Crystal; Space group; Case; Theory; Remark; Result
Fm-3m KF(100) on P-3m1 La2O2S(01-11); -; -; ML-r2SCAN+rVV10 with HSE06 band edges; -; VBM of KF relative to La2O2S -3.78 eV
Al2S3; I41/amd; F on S's site, in the growth that favours it most; ML-r2SCAN with HSE06 band edges; further charges may be stable; ΔH_f (E_F = E_VBM + E_g/2) 0.20 eV
Ta2VOF13; P21/c; neutral Ta vacancy, Ta-rich limit; ML-r2SCAN+rVV10; -; formation enthalpy 16.49 eV
LuCoB4; Pbam; -; ML-r2SCAN, quasi-harmonic to first order; -; α_V/3 at 300 K (r2SCAN) 6.8 ×10⁻⁶ K⁻¹
amorphous Ge29S36Te28Se7; -; -; ML-r2SCAN+rVV10; a learned potential made the glass; mass density 4.00 g cm⁻³
ScTcC2; Cc; -; ML-DFT (r2SCAN); -; estimated bandgap energy 0.00 eV
Mg2V2AsPO8; Pnma; -; ML-DFT (r2SCAN); -; estimated bandgap energy 1.42 eV
RbLi4NbO5; P-1; -; ML-DFT (r2SCAN); -; ion-clamped dielectric constant (r²SCAN) 3.27
MgSi3 gate on a-HfO2; -; -; ML-DFT (r2SCAN); a learned potential made the glass; unrelaxed W_sep 2.35 J/m^2
FeTi6At12; R-3; (4-1-32) slab; ML-r2SCAN+rVV10; -; valence band maximum below the vacuum level 4.23 eV
CuSiCo6; P-6m2; -; ML-DFT (r2SCAN); -; bulk modulus K 203 GPa
GaP(100) contacted by LaOs2; -; -; ML-r2SCAN with HSE06 band edges; this method failed a lab check; n-type barrier height 0.98 eV